Machine-learning estimates, not calculations

crystal  method  remark  interface separation energy [J/m^2]
WC(101̄0) (P6̄m2) on a TaSb₂(001) (C2/m) substrate  estimated r2SCAN+rVV10  -  3.62
Co(111) (Fm3̄m) on a Rb₂CaH₄(001) (I4/mmm) substrate  estimated r2SCAN+rVV10  this method failed a lab check: work of separation  0.78
NbIr₃(100) (Pm3̄m) on a Nb₃Te₄(101̄0) (P6₃/m) substrate  estimated r2SCAN+rVV10  -  2.61
ZrW₂(100) (Fd3̄m) on a W₂B(101) (I4/mcm) substrate  estimated r2SCAN+rVV10  -  5.36
SrZrO₃(100) (Pm3̄m) on a MgH₂(100) (P4₂/mnm) substrate  estimated r2SCAN+rVV10  -  1.12
Pmmn Cu3Al(021) on Pm-3m CoGa(111)  estimated r2SCAN+rVV10  -  3.53
Ni(111) (Fm3̄m) on a NbIr(110) (P4/mmm) substrate  estimated r2SCAN+rVV10  -  4.95
NdPt₂(100) (Fd3̄m) on an Ir₂P(100) (Fm3̄m) substrate  estimated r2SCAN+rVV10  -  4.28
Co₂FeAl(100) (Fm3̄m) on a MgH₂(100) (P4₂/mnm) substrate  estimated r2SCAN+rVV10  this method failed a lab check: work of separation  2.08
Tm₂O₂S(0001) (P3̄m1) on a BP(100) (F4̄3m) substrate  estimated r2SCAN+rVV10  -  2.15
Cu₂O(111) (Pn3̄m) on a CoO(100) (Fm3̄m) substrate  estimated r2SCAN+rVV10  -  1.28
YSe(100) (Fm3̄m) on a BiCuS₂(001) (Pnma) substrate  estimated r2SCAN+rVV10  this method failed a lab check: work of separation  1.67